Machine-learning estimates, not calculations

formula, method, remark, W_sep [J m⁻²]
I-42d CuGaSe2(110) on Amm2 KNbO3(010), ML-estimated r2SCAN+rVV10, -, 0.88
Fm-3m Rb2Se(110) on Pna21 BiInO3(100), ML-estimated r2SCAN+rVV10, -, 0.86
Pnma IrSi(010) on R-3m RbErO2(10-14), ML-estimated r2SCAN+rVV10, this method failed a lab check: work of separation, 1.19
P63/mcm Ti5Si3(10-11) on P-421m BaSe3(101), ML-estimated r2SCAN+rVV10, this method failed a lab check: work of separation, 3.34